Calculated results with some random noise added

* monoclinic zirconia (P2_1/c, No. 14), aluminum-aluminum pair (Al_Zr–Al_Zr): approximate HSE06 (remark: the host may rearrange around Al_Zr–Al_Zr(+1); a lower state of Al_Zr–Al_Zr(+1) may be missing; the host may rearrange around Al_Zr(+1)) pair binding energy (Al_Zr (q = 0) + Al_Zr (q = +1) ⇌ (Al_Zr-Al_Zr) (q = +1), isolated defects minus complex) 2.49 eV
* monoclinic HfO2 (P21/c), Y on Hf's site next to interstitial Li: approximate HSE06 pair binding energy (Y_Hf (q = -1) + Li_i (q = +1) ⇌ (Y_Hf-Li_i) (q = 0), isolated defects minus complex) 0.23 eV
* wurtzite GaN (P63mc), Ca on Ga's site next to Si on Ga's site: approximate HSE06 pair binding energy (Ca_Ga (q = -1) + Si_Ga (q = +1) ⇌ (Ca_Ga-Si_Ga) (q = 0), isolated defects minus complex) 0.54 eV
* HZO (Pc, No. 7), silicon-silicon pair (Si_Hf–Si_Hf), compositionally ordered alloy: approximate HSE06 (remark: the host may rearrange around Si_Hf–Si_Hf(+2)) pair binding energy (Si_Hf (q = +1) + Si_Hf (q = +1) ⇌ (Si_Hf-Si_Hf) (q = +2), isolated defects minus complex) 0.79 eV
* 4H-silicon carbide, titanium-phosphorus pair (Ti_Si–P_C): approximate HSE06 pair binding energy (P_C (q = +1) + Ti_Si (q = -1) ⇌ (P_C-Ti_Si) (q = 0), isolated defects minus complex) 1.12 eV
* α-Al2O3 (R-3c), C on Al's site next to interstitial H: approximate HSE06 (remark: C_Al–H_i(+2) may not be converged) pair binding energy (C_Al (q = +1) + H_i (q = +1) ⇌ (C_Al-H_i) (q = +2), isolated defects minus complex) 1.16 eV